Estimates, from a fitted model

ML-estimated energy gap [electron-volts]:
K4Te2I4Br12Se: 1.9
NO4 (R-3m): 4.1
Ge0.12Pb0.9Se0.88S0.1: 0.32
In3Sr4Sb3H4O18: 3.6
Hf0.279Zr1.581AgS4: 1.6
Al0.32Ga0.68P: 2.4
Mg2Ge0.1Si0.9: 0.8
Al0.16In0.84P: 1.8
Li(CS)2: 2.6
KCs2Sb: 1.2
Gd3HWO7: 3.5
Na3PO4 (trisodium phosphate): 6.1
Ba2SiSe2Te2 (P21/m): 2.2
CaGa2Te3.95S0.05: 1.0
Cs2SnI2F0.3Cl1.7: 2.4
BiMn2Se2I3: 1.6